Approximate values from a learned model for possibly hypothetical materials (not simulated directly).

Task: estimate the ML-r2SCAN meta-GGA result for monoclinic Sr$_{16}$Zn$_8$PdPt$_7$ [#7].
Answer: Drude plasma frequency 2.03 eV

Q: What does ML-r2SCAN meta-GGA give for SrCuTb2 [Cmcm]?
A: The ΔE$_f$ is -0.03 eV per atom.

Task: estimate the ML-r2SCAN+rVV10 result for orthorhombic Rb$_4$OBrCl [#63].
Answer: effective hole mass 1.63 m_0

Q: What does ML-HSE06 hybrid DFT give for interstitial P in Rb2K4CdP2Te [R-3m] (remark: further charges may be stable)?
A: The charge-state transition level (1+/0) referenced to the VBM is 0.49 eV.

Q: What does ML-r2SCAN meta-GGA give for Ta3Rh3Pt2 [Amm2]?
A: The Drude plasma frequency is 3.38 eV.

Q: What does ML-HSE06+SOC give for MgS0.125Se0.875/Zn0.5Cd0.5Se on In0.25Ga0.75As(001) (remark: this method failed a lab check)?
A: The valence band offset E$_v$(first layer) − E$_v$(second layer) is -0.91 eV.

Q: What does ML-r2SCAN with HSE06 band edges give for the F$_{\mathrm{O}}$ defect in orthorhombic HfGe$_7$O$_{16}$ [#69] (under the most favorable growth conditions for the defect) (remark: further charges may be stable)?
A: The formation energy (E$_F$ = E$_g$/2) is -0.44 eV.

Q: What does ML-HSE06 hybrid DFT give for melt-quenched amorphous SiSe (atomic ratio Si:Se = 12:88) (remark: a learned potential made the glass)?
A: The predicted band gap E$_g$ excluding band-tail states is 2.39 eV.

Task: estimate the ML-r2SCAN+rVV10 result for a (1 1 1) slab of tetragonal DyAm$_2$In$_3$Sb$_6$ [#129].
Answer: work function Φ 4.22 eV

Q: What does ML-r2SCAN meta-GGA give for SrLaMnN4 [R3]?
A: The modulus of elasticity in shear is 34.1 GPa.

Task: estimate the ML-r2SCAN meta-GGA result for LaZr2Al9Ag36 [P4/mmm].
Answer: predicted energy band gap 0.00 eV

Task: estimate the ML-r2SCAN meta-GGA result for Rh3Pd4As10P4 [P21/c].
Answer: K$_0$ 136 GPa

Q: What does ML-r2SCAN meta-GGA give for melt-quenched amorphous Si–Al–O–N (26.1 at.% Si, 9.6 at.% Al, 59.8 at.% O and 4.5 at.% N) (remark: a learned potential made the glass)?
A: The static dielectric constant is 4.89.

Task: estimate the ML-r2SCAN with HSE06 band edges result for ErAs in contact with AlGaN$_2$ (10$\bar{1}$0) (remark: this method failed a lab check; 4f levels left out).
Answer: n-type Schottky barrier height 1.89 eV

Q: What does ML-r2SCAN meta-GGA give for IrSb3 [Im-3] (temperature: 300)?
A: The average lattice thermal conductivity κ$_L$ at 300 K without isotope scattering (Boltzmann transport equation, r2SCAN) is 14.1 W/(m K).

Task: estimate the ML-r2SCAN+rVV10 result for melt-quenched amorphous Zn–Ba–Si–O–N (38 at.% Zn, 13.6 at.% Ba, 2.7 at.% Si, 23.3 at.% O and 22.4 at.% N) (remark: a learned potential made the glass).
Answer: Young's modulus E 66 GPa